We used a machine-learned model to estimate what the named method would give for every value below; these are not calculations or measurements. Some random noise has been added.

ML-predicted HSE06 puts the E$_{b}$ for neutral defects (positive means attraction) for the (Zn$_{Ga}$ + Ti$_{Ga}$) complex in CuAu-type As$_{2}$GaIn (an ordered alloy) at 0.9 eV.
The ML-predicted r2SCAN result for the segregation energy per atom (most stable interface position minus a position inside the semiconductor) of the Bi-on-Si substitution at the interface of HfN on Si(001) (remark: an idealized interface) is -0.52 eV.
The binding energy for neutral defects (positive if bound) that ML-predicted HSE06 assigns to Ag on Si's site next to Pd on Si's site in zinc-blende SiGe (F-43m, an ordered alloy) is 0.23 eV.
The ML-predicted r2SCAN number for the segregation energy (minimum dopant energy over interface sites minus its energy within the semiconductor) of a single S interstitial at the Si(001) face beneath a layer of Sb (remark: an idealized interface) is about -1.9 eV.
With ML-predicted HSE06, the binding energy Eb (positive means attraction) for neutral pair from neutral constituents for tungsten in an interstitial position adjacent to zirconium in an interstitial position (Wᵢ–Zrᵢ) in 4H-carborundum is 3.6 eV.
According to ML-predicted r²SCAN+rVV10, the relaxed work of separation (cost per unit area of detaching the film, with the impurity on the more favourable face) for Cd(0001) deposited over 1.1e15 B atoms per square centimetre on Al-terminated Ti₂AlN(0001) (remark: this method has passed no lab check, and failed one on pairs that react) equals about 0.9 J m-2.
The ML-predicted r2SCAN prediction for the interface segregation energy of Fe at an interstitial site in the interfacial region of Zr₀.₇La₀.₃O₁.₈₅/Si(001) (remark: an idealized interface; a learned potential made the glass) is 0.3 eV.
Within ML-predicted HSE06, the binding energy for neutral pair from neutral constituents (isolated defects minus complex) for the Li_Si–Au_i center in zinc-blende SiGe (an ordered alloy) comes to about 3.0 eV.
With the ML-predicted r2SCAN functional, the work of separation (relaxed, with the impurity staying on whichever surface gives the lower energy) for La₂O₃(0001) coated with Co(0001), with 3.7e14 C atoms per square centimetre at the boundary (remark: not checked against measurements) works out to 1.60 J m-2.
For the segregation energy (best interface site versus semiconductor bulk, negative values favour pile-up) for an extra O atom between lattice sites where ZrGa₂ meets Ge(001) (remark: an idealized interface), the ML-predicted r2SCAN value is -2.3 eV.
This section concerns the Cr_W substitutional defect and a vacancy on the S sublattice side by side in WS₂ monolayer, whose pairing energy (isolated neutral defects minus neutral pair, positive if bound) in ML-predicted HSE06 is about 1.33 eV.
The entry for Hf on Sn's site next to interstitial H in alpha-SnO (P4/nmm) records the ML-predicted HSE06 pairing energy (positive if bound) for neutral pair from neutral constituents as 2.03 eV.
For Fe(110) on B-terminated TiB₂(0001) with C at a coverage of 1/4 ML trapped beneath the film (remark: this method has passed no lab check, and failed one on pairs that react), the relaxed work of separation (impurity left on the energetically preferred surface) at the ML-predicted r²SCAN+rVV10 level of theory is 5.0 J m-2.
